These notes report only estimates from a machine-learned model of what the named methods would give, not calculations or measurements. Some random noise has been added.

Within the ML-estimated r2SCAN+rVV10 approximation, the relaxed separation work (lower of the values for leaving the impurity on the film or on the substrate) for the Pt(111)/SrF2(110) boundary decorated with an amount of C equivalent to 0.18 ML (remark: this method failed a lab check: a work of adhesion's change between two substrates) takes the value about 0.5 J m⁻².
The ML-estimated DFT-r2SCAN value of the relaxed work of separation for a layer of Cr(110) on a substrate of NbO(110) with an amount of C equivalent to 3/4 ML sandwiched between them (remark: not checked against measurements) is 2.38 J m⁻².
In the ML-estimated r2SCAN+rVV10 description of the Bi(0001)/Ti-ended TiB2(0001) interface after the addition of 7.9e14 atoms/cm² of N (remark: this method has passed no lab check, and failed one on pairs that react), the work of separation (relaxed separated slabs minus the joined interface, per unit area, with the impurity on its preferred side) is 0.78 J m⁻².
Using ML-estimated r2SCAN+rVV10, we find that the relaxed work of separation for a film of W(110) on TiC(001) with C at a coverage of 0.92 ML at the interface (remark: this method has passed no lab check, and failed one on pairs that react) is about 2.9 J m⁻².
Evaluating the relaxed work of separation (impurity left on the energetically preferred surface) for an overlayer of Zr(0001) on Sc2O3(110) with 3.7e14 S atoms per square centimetre at the buried interface (remark: this method failed a lab check: a work of adhesion's change between two substrates) with ML-estimated r2SCAN+rVV10 gives 1.8 J m⁻².
Estimated relaxed work of adhesion for Cr(110) bonded to YOF(0001) with 1.1e15 atoms/cm² of Si in between (remark: this method failed a lab check: a work of adhesion's change between two substrates) (ML-estimated r2SCAN+rVV10): 0.63 J m⁻².
When the Cu3Au(111)/IrO2(110) stack with 7.5 atoms/nm² of O between the layers (remark: this method has passed no lab check, and failed one on pairs that react) is treated with ML-estimated r2SCAN+rVV10, the relaxed work of separation (impurity left on the energetically preferred surface) is 2.3 J m⁻².
The ML-estimated r2SCAN+rVV10 value of the work of separation after relaxation for the Ce(001)/Ta2C(01-11) junction incorporating H at an areal density of 8.6 nm^-2 (remark: this method has passed no lab check, and failed one on pairs that react) is 2.9 J m⁻².
For a system consisting of Mo(110)/NbB(010) with a sheet density of 1.1e15 F atoms per cm² between film and substrate (remark: this method has passed no lab check, and failed one on pairs that react), the ML-estimated r2SCAN+rVV10 relaxed separation work is 1.1 J m⁻².
Note that the ML-estimated r2SCAN+rVV10 relaxed separation work (lower of the values for leaving the impurity on the film or on the substrate) for Mo(110) on Pd2Si(10-11) with 9.4e14 O atoms per square centimetre where the two meet (remark: this method has passed no lab check, and failed one on pairs that react) is 1.8 J m⁻².
